Estimated by a model fitted to DFT

ML-r2SCAN+rVV10 gives Pm (0001) deposited on Pt₃Si (11-1) a work of separation (WoS) of 3.96 J m⁻².
ML-r2SCAN+rVV10 predicts that Pm-3m LuMg(110) on P-3m1 BaMg2As2(10-11) (remark: this method failed a lab check: work of separation) has a work of separation (WoS) of 0.96 J m⁻².
ML-r2SCAN+rVV10 gives the wurtzite-structured AlN (10−10)–Tl (0001) interface (remark: this method failed its lab check) an interfacial cleavage energy of 0.95 J m⁻².
ML-r2SCAN+rVV10 predicts that ScB₂ (11-20) deposited on YIr₂ (100) has a work of separation (WoS) of 4.51 J m⁻².
ML-r2SCAN+rVV10 gives VTc (110) deposited on BeS (110) (remark: this method failed a lab check: work of separation) a work of separation (WoS) of 1.77 J m⁻².
ML-r2SCAN+rVV10 predicts that WTe₂ (001) deposited on Ag₃Sn (001) has a work of separation (WoS) of 0.61 J m⁻².
ML-r2SCAN+rVV10 gives SrNb₄O₆ (001) deposited on hexagonal NbN (10-10) a work of separation (WoS) of 2.11 J m⁻².
ML-r2SCAN+rVV10 predicts that BeSiN₂ (010) deposited on K₂SnCl₆ (110) has a work of separation (WoS) of 0.47 J m⁻².